Output of a DFT surrogate for materials that may not exist

orthorhombic Ag2CuO2 [Immm]
functional: ML-r²SCAN shifted to the HSE06 gap
optical constant n at 589 nm: 3.10

trigonal Rb2RhAgH6 [P-3m1]
functional: ML-r²SCAN shifted to the HSE06 gap
optical constant n at 589 nm: 1.96